Properties predicted by machine learning (not calculations)

When V₃B₂Ir₆W₃ (P4mm, no. 99) is calculated with ML-DFT-r2SCAN, the product of resistivity and electron mean free path along the most favourable axis is 9 ×10⁻¹⁶ Ω m².
We ran ML-DFT-r2SCAN on Ti₆Ir₅ (Immm, no. 71) and found that its product of resistivity and electron mean free path along the most favourable axis is 12 ×10⁻¹⁶ Ω m².
We ran ML-DFT-r2SCAN on SmRh₂Sb₂ (P4/nmm, no. 129) and found that its product of resistivity and electron mean free path along the most favourable axis is 14 ×10⁻¹⁶ Ω m².
When Ti₆Se₅ (Immm, no. 71) is calculated with ML-DFT-r2SCAN, the product of resistivity and electron mean free path along the most favourable axis is 26 ×10⁻¹⁶ Ω m².
When Ti₃MoTe₂Se₄S₂ (P3m1, no. 156) is calculated with ML-r2SCAN+rVV10, the product of resistivity and electron mean free path along the most favourable axis is 92 ×10⁻¹⁶ Ω m².
When YPtCu2 (I-4m2) is calculated with ML-DFT-r2SCAN, the product of resistivity and electron mean free path along the most favourable axis is 13 ×10⁻¹⁶ Ω m².
When Mn₉Ge₂Te₃C₃ (P4/mmm, no. 123) is calculated with ML-DFT-r2SCAN, the product of resistivity and electron mean free path along the most favourable axis is 32 ×10⁻¹⁶ Ω m².
When HfTaMoAu (P4mm, no. 99) is calculated with ML-DFT-r2SCAN, the product of resistivity and electron mean free path along the most favourable axis is 10 ×10⁻¹⁶ Ω m².
We ran ML-DFT-r2SCAN on CaPd₄Bi₂ (I4/mcm, no. 140) and found that its product of resistivity and electron mean free path along the most favourable axis is 13 ×10⁻¹⁶ Ω m².
We ran ML-DFT-r2SCAN on Al₅Mo₄ (C2/m, no. 12) and found that its product of resistivity and electron mean free path along the most favourable axis is 15 ×10⁻¹⁶ Ω m².
We ran ML-DFT-r2SCAN on Ta₂Al₁₅Ru₂RhW (C2/m, no. 12) and found that its product of resistivity and electron mean free path along the most favourable axis is 27 ×10⁻¹⁶ Ω m².
When Ag₃CaAu₂ (C2/m, no. 12) is calculated with ML-DFT-r2SCAN, the product of resistivity and electron mean free path along the most favourable axis is 14 ×10⁻¹⁶ Ω m².